Rough figures, taken from calculations and perturbed at random.

We consider the Ca–W complex (Ca_{Hf}–W_{Hf}) in monoclinic HfO2, for which the approximate PBE0 acceptor ionization energy (0/-1) is 3.72 eV.
The binding energy (neutral pair from neutral constituents, positive means attraction) that approximate HSE06 assigns to C on O's site next to Si on Zr's site in monoclinic ZrO2 (P21/c) is 2.13 eV.
The table lists the approximate r2SCAN+rVV10 with HSE06 band edges conduction band discontinuity ΔEc (positive if higher in the film) for the cubic MgAl2O4(100)/monoclinic NdS2(100) heterojunction (remark: 4f levels left out) as about 3.30 eV.
Evaluating the binding energy (N_{Si}^0 + C_{i}^0 -> (N_{Si}-C_{i})^0, positive means attraction) for the N–C complex (N_{Si}–C_{i}) in Si-I with approximate r2SCAN gives 3.12 eV.
Method: approximate r2SCAN; property: per-defect segregation energy; structure: the Mo Σ17(334) GB with S interstitials at both site 1 and site 3; value: -2.23 eV.
For Sn for Si in the film (site 1, with 4 Ti and 3 Ge as neighbours) at a contact of amorphous Ti0.62(Si,Ge)0.38 on Si0.5Ge0.5, sample 3, the approximate HSE06 with spin–orbit coupling bulk-to-site segregation energy is about 0.43 eV.
The approximate r2SCAN result for the 3D migration barrier of vacancy-assisted diffusion of substitutional Cl on O sites in bixbyite In2O3 (+3 charge state) is about 2.13 eV.
According to approximate HSE06, the metastable (+4/+3) level's depth below the conduction band minimum for the F–N complex (F_{O}–N_{O}) in rutile SnO2 (P4_2/mnm) equals 1.7 eV.
The n-type barrier height for orthorhombic Sc2Se3(001) covered by cubic HfRu(110) (remark: this method failed a lab check: a barrier's change between two metals on one substrate), according to approximate r2SCAN+rVV10 with HSE06 band edges, is 0.29 eV.
With approximate r2SCAN, the relative energy for Ga-site substitution in the fourth In0.5Ga0.5As atomic layer (main interface site = 0) for substitutional B on the Al, Ga or In site at the In0.5Al0.5As/In0.5Ga0.5As(001) heterointerface (1.44·10¹⁴ at./cm²) is about 0.1 eV.
The per-defect segregation energy for a (21-30) grain boundary in Ru with a vacancy at the tight site, according to approximate r2SCAN, is about -2.88 eV.
In approximate HSE06 with spin–orbit coupling, the conduction band discontinuity ΔEc (positive if higher in the second layer) associated with InAs/Zn0.4375Cd0.5625S0.3125Te0.6875 on a (110) GaSb substrate (remark: this method failed a lab check: barrier for electrons) is 0.68 eV.
Checked the approximate HSE06 energy of the highest saddle point for an impurity jump for vacancy-assisted diffusion of substitutional In on Ti sites in anatase TiO2 (-5 charge state) (remark: The guest and the vacancy have formal charges of one sign, so they may repel, and be kept together only by the definition) and got about 1.43 eV.
Modelling the Mg–H complex (Mg_{Hf}–H_{i}) in ordered Hf0.5Zr0.5O2 (Pc, ordered alloy phase) (remark: the host may rearrange around Mg_Hf(0)) with approximate HSE06, one finds that the binding energy (neutral pair from neutral constituents, positive means attraction) is about 5.33 eV.
System: the LaOCl/MoSe2 vdW heterojunction; functional: approximate r2SCAN+rVV10 with HSE06 band edges; conduction band discontinuity ΔEc (positive if higher in the top layer): 1.65 eV.
The approximate HSE06 with spin–orbit coupling result for the valence band discontinuity ΔEv (positive if higher in the first layer) of In0.75Al0.1875Ga0.0625P/InP on a (001) InP substrate is about -0.2 eV.
